Surrogate-model predictions for known or invented materials:

According to ML-r²SCAN, AgNiAs in Pnma, no. 62 has a plasma energy ħω_p of 4.10 eV.

According to ML-r²SCAN, AuRuAs in P-1 has a plasma energy ħω_p of 2.94 eV.

According to ML-r²SCAN, ordered Nb0.75Ta0.25C in Pm-3m, no. 221 has a plasma energy ħω_p of 7.78 eV.

According to ML-r2SCAN, from the Fermi surface, Y4Cu2Ga5 in P2/m has an average plasma frequency of 4.09 eV.